Machine-learning estimates, not calculations

Mg(0001) (P6_3/mmc)/SrSn2As2(0001) (R-3m) | estimated r²SCAN+rVV10 | interfacial work of separation: 0.63 J m⁻²
TiGa3(101) (I4/mmm)/TaRu(110) (P4/mmm) | estimated r²SCAN+rVV10 | interfacial work of separation: 3.88 J m⁻²
Tb2O2Te(103) (I4/mmm)/Bi2O2Se(103) (I4/mmm) | estimated r²SCAN+rVV10 | interfacial work of separation: 1.37 J m⁻²
MoC(10-10) (P-6m2)/SrRuO3(010) (Pnma) | estimated r²SCAN+rVV10 | interfacial work of separation: 2.83 J m⁻²
V(110) (Im-3m)/Ag3Sn(001) (Pmmn) | estimated r²SCAN+rVV10 | interfacial work of separation: 3.1 J m⁻²
Ir(111) (Fm-3m)/ZrIr3(111) (Pm-3m) | estimated r²SCAN+rVV10 | interfacial work of separation: 5.89 J m⁻²
MgF2(110) (P4_2/mnm)/K2MgH4(001) (I4/mmm) | estimated r²SCAN+rVV10 | interfacial work of separation: 0.4 J m⁻²
HfO2(001) (P4_2/nmc)/Ag3PSe4(110) (Pmn2_1) | estimated r²SCAN+rVV10 | interfacial work of separation: 0.35 J m⁻²
Pd4S(100) (P-42_1c)/NbRu(111) (P4/mmm) | estimated r²SCAN+rVV10 | interfacial work of separation: 4.48 J m⁻²
MgTe2(100) (Pa-3)/AgYTe2(001) (P-42_1m) | estimated r²SCAN+rVV10 | interfacial work of separation: 0.73 J m⁻²
YZn(100) (Pm-3m)/NdS2(100) (P2_1/c) | estimated r²SCAN+rVV10 (remark: this method failed a lab check: work of separation) | interfacial work of separation: 1.96 J m⁻²
Al(111) (Fm-3m)/Hf3AlN(001) (Cmcm) | estimated r²SCAN+rVV10 | interfacial work of separation: 2.59 J m⁻²